Approximate values from a learned model

We ran ML-r2SCAN+rVV10 on NaI [P63/mmc] and found that its valence band DOS mass is 3.04 m₀. We ran ML-DFT-r2SCAN on Rb2SeSF4 [Cmcm] and found that its valence band DOS mass is 13.0 m₀. We ran ML-DFT-r2SCAN on CaLa₄Si₃O₁₃ [P6₃] and found that its valence band DOS mass is 6.9 m₀. When SrTc₂O₈ [R3̄] is calculated with ML-DFT-r2SCAN, the valence band DOS mass is 17.8 m₀. We ran ML-DFT-r2SCAN on Na₂Y₂Ti₃O₁₀ [I4/mmm] and found that its valence band DOS mass is 6.3 m₀. When AgMn₂InTe₄ [I4̄2m] is calculated with ML-r2SCAN+rVV10, the valence band DOS mass is 2.29 m₀. When PH40Au2C22N [P-1] is calculated with ML-r2SCAN+rVV10, the valence band DOS mass is 7.3 m₀. We ran ML-DFT-r2SCAN on CaTiTeO₆ [R3c] and found that its valence band DOS mass is 11.2 m₀. We ran ML-r2SCAN+rVV10 on Fr3Ag3Ta2S8 [P21/c] and found that its valence band DOS mass is 4.2 m₀. We ran ML-DFT-r2SCAN on CaMg3SnN4 [I41/a] and found that its valence band DOS mass is 5.7 m₀. We ran ML-r2SCAN+rVV10 on La₃NCl₆ [Pbca] and found that its valence band DOS mass is 8.3 m₀. We ran ML-DFT-r2SCAN on AgAl3As2S2 [P-4m2] and found that its valence band DOS mass is 2.54 m₀. We ran ML-DFT-r2SCAN on Rb₂PaNpO₆ [Fm3̄m] and found that its valence band DOS mass is 6.9 m₀. When C₁₄H₁₄ClNO₂S [P1̄] is calculated with ML-r2SCAN+rVV10, the valence band DOS mass is 9.6 m₀. We ran ML-r2SCAN+rVV10 on Ca₃MgIBrF₆ [P2₁/c] and found that its valence band DOS mass is 5.1 m₀. We ran ML-DFT-r2SCAN on Li₃La₃TiS₈ [R3̄m] and found that its valence band DOS mass is 2.51 m₀. We ran ML-r2SCAN+rVV10 on BaNaYGe₂IBr₉ [P1̄] and found that its valence band DOS mass is 3.08 m₀. We ran ML-r2SCAN+rVV10 on Si₁₈H₁₄ClN₃O₃ [P1̄] and found that its valence band DOS mass is 3.85 m₀. We ran ML-DFT-r2SCAN on Tb3AgSiS7 [P63] and found that its valence band DOS mass is 2.45 m₀. We ran ML-r2SCAN+rVV10 on Ir₃AsSe₇ [R3] and found that its valence band DOS mass is 1.98 m₀. We ran ML-r2SCAN+rVV10 on Al2Zn2InAgSe7 [Pmm2] and found that its valence band DOS mass is 2.08 m₀. When Ba₄BeSi₆TeSe₈ [C2/c] is calculated with ML-r2SCAN+rVV10, the valence band DOS mass is 2.89 m₀. We ran ML-r2SCAN+U on CoSc2ZrO6 [R3] and found that its valence band DOS mass is 19.8 m₀. When Rb2SrPt2S4 [Fmmm] is calculated with ML-r2SCAN+rVV10, the valence band DOS mass is 2.17 m₀. We ran ML-DFT-r2SCAN on Ag₃(SO₄)Cl [P4̄3m] and found that its valence band DOS mass is 4.0 m₀. When AcGeRhO₆ [C2/c] is calculated with ML-r2SCAN+U, the valence band DOS mass is 5.2 m₀. When PbGe₂O₆ [P2₁2₁2] is calculated with ML-DFT-r2SCAN, the valence band DOS mass is 9.8 m₀. When CsK₆V₂InBr₁₄ [P4/nmm] is calculated with ML-r2SCAN+U+rVV10, the valence band DOS mass is 10.8 m₀. When Tl5Rh2F12 [C2/m] is calculated with ML-DFT-r2SCAN, the valence band DOS mass is 7.4 m₀. When Sr₃FePtO₆ [R3̄] is calculated with ML-DFT-r2SCAN, the valence band DOS mass is 10.3 m₀. When CsAg₂Cl₃ [Immm] is calculated with ML-r2SCAN+rVV10, the valence band DOS mass is 2.47 m₀. We ran ML-r2SCAN+rVV10 on Sb₂O₂(MnO₃) [Cm] and found that its valence band DOS mass is 6.0 m₀.